* BiLuO₃ (C2/c), hydrogen interstitial defect (Hᵢ), under the most favorable growth conditions for the defect: ML-r2SCAN with HSE06 band edges (remark: further charges may be stable) energy of formation for net charge +1 with the electron chemical potential at the VBM -1.8 eV
* AuAgSr₄O₆ (Cmcm), strontium-on-silver antisite (Sr_Ag), under the most favorable growth conditions for the defect: ML-r2SCAN with HSE06 band edges (remark: further charges may be stable) energy of formation for net charge +1 with the electron chemical potential at the VBM 0.7 eV
* silver aluminum sulfide (Pna2₁), silver interstitial (Agᵢ), under the most favorable growth conditions for the defect: ML-r2SCAN with HSE06 band edges (remark: further charges may be stable) energy of formation for net charge +1 with the electron chemical potential at the VBM -0.3 eV
* BiSrO₂Br (Cmcm), hydrogen interstitial defect (Hᵢ), under the most favorable growth conditions for the defect: ML-r2SCAN with HSE06 band edges (remark: further charges may be stable) energy of formation for net charge +1 with the electron chemical potential at the VBM -1.1 eV
* Mg₁₁Si₃Sn₃As₁₂P₈ (P23), tin-on-magnesium antisite (Sn_Mg), under the most favorable growth conditions for the defect: ML-r2SCAN+rVV10 with HSE06 band edges (remark: further charges may be stable) energy of formation for net charge +1 with the electron chemical potential at the VBM 0.1 eV
* Bi7Ta3O18 (P1), F on O's site, in the growth that favours it most: ML-r2SCAN with HSE06 band edges (remark: further charges may be stable) energy of formation for net charge +1 with the electron chemical potential at the VBM -1.9 eV
* BaYCuSe3 (Cmcm), F on Se's site, in the growth that favours it most: ML-r2SCAN+rVV10 with HSE06 band edges (remark: further charges may be stable) energy of formation for net charge +1 with the electron chemical potential at the VBM 0.6 eV
* MgGeTe₂ (R3̄m), arsenic on the germanium site (As_Ge), under the most favorable growth conditions for the defect: ML-r2SCAN+rVV10 with HSE06 band edges (remark: further charges may be stable) energy of formation for net charge +1 with the electron chemical potential at the VBM 0.3 eV
* lead diselenide (C2/c), bromine on the selenium site (Br_Se), under the most favorable growth conditions for the defect: ML-r2SCAN+rVV10 with HSE06 band edges (remark: further charges may be stable) energy of formation for net charge +1 with the electron chemical potential at the VBM 0.0 eV
* Bi₃PO₃ (C2/m), oxygen-on-phosphorus antisite (O_P), under the most favorable growth conditions for the defect: ML-r2SCAN with HSE06 band edges (remark: further charges may be stable) energy of formation for net charge +1 with the electron chemical potential at the VBM 1.6 eV
* BaSi₄O₉ (P321), cesium on the barium site (Cs_Ba), under the most favorable growth conditions for the defect: ML-r2SCAN with HSE06 band edges (remark: further charges may be stable) energy of formation for net charge +1 with the electron chemical potential at the VBM 2.0 eV
* FeF3 (Cmcm), Ho on Fe's site, in the growth that favours it most: ML-r2SCAN with HSE06 band edges (remark: further charges may be stable) energy of formation for net charge +1 with the electron chemical potential at the VBM -0.2 eV
* BiZnSr₂Sb (Cmc2₁), bismuth vacancy (V_Bi), under the most favorable growth conditions for the defect: ML-r2SCAN+rVV10 with HSE06 band edges (remark: further charges may be stable) energy of formation for net charge +1 with the electron chemical potential at the VBM 1.3 eV
* CuAlS2 (P-4m2), Mg on Cu's site, in the growth that favours it most: ML-r2SCAN with HSE06 band edges (remark: further charges may be stable) energy of formation for net charge +1 with the electron chemical potential at the VBM -0.5 eV
* β-thorium tetrachloride, hydrogen interstitial defect (Hᵢ), under the most favorable growth conditions for the defect: ML-r2SCAN+rVV10 with HSE06 band edges (remark: further charges may be stable) energy of formation for net charge +1 with the electron chemical potential at the VBM -0.8 eV
* TiSn7S16 (Immm), Sn vacancy, in the growth that favours it most: ML-r2SCAN with HSE06 band edges (remark: further charges may be stable) energy of formation for net charge +1 with the electron chemical potential at the VBM 1.7 eV